Predictions of a model fitted to DFT (not calculations):

Within ML-r²SCAN+rVV10 with HSE06 band edges, Pb(100)/monolayer antimonene (remark: this method failed a lab check) is found to have an n-type SBH of 0.68 eV.

Within ML-r²SCAN+rVV10 with HSE06 band edges, Tl(10-10)/monolayer ZrSe2 (remark: this method failed a lab check) is found to have an n-type SBH of 0.21 eV.

Pb(111)/monolayer MoSSe (S side down) was studied in ML-r²SCAN+rVV10 with HSE06 band edges (remark: this method failed a lab check), where its n-type SBH equals 0.24 eV.

WSi2(110)/monolayer α-In2Se3 (tetrahedral In down) was studied in ML-r²SCAN+rVV10 with HSE06 band edges (remark: this method failed a lab check), where its n-type SBH equals 0.15 eV.

Within ML-r²SCAN+rVV10 with HSE06 band edges, TaS2/monolayer SnS (remark: this method failed a lab check) is found to have an n-type SBH of 1.91 eV.

Within ML-r²SCAN+rVV10 with HSE06 band edges, Sc(0001)/monolayer SnSe (remark: this method failed a lab check) is found to have an n-type SBH of 0.74 eV.

Within ML-r²SCAN+rVV10 with HSE06 band edges, monolayer PdS2 on WSi2(110) (remark: this method failed a lab check) is found to have an n-type SBH of 0.72 eV.

Hf(0001)/monolayer phosphorene was studied in ML-r²SCAN+rVV10 with HSE06 band edges (remark: this method failed a lab check), where its n-type SBH equals 0.79 eV.

Within ML-r²SCAN+rVV10 with HSE06 band edges, TaSe2/monolayer arsenene (remark: this method failed a lab check) is found to have an n-type SBH of 1.68 eV.

Within ML-r²SCAN+rVV10 with HSE06 band edges, monolayer HfSe2 on Pd(110) (remark: this method failed a lab check) is found to have an n-type SBH of 0.40 eV.

Ru(10-10)/monolayer GaS was studied in ML-r²SCAN+rVV10 with HSE06 band edges (remark: this method failed a lab check), where its n-type SBH equals 0.90 eV.

Within ML-r²SCAN+rVV10 with HSE06 band edges, monolayer GaS on Cu(110) (remark: this method failed a lab check) is found to have an n-type SBH of 0.51 eV.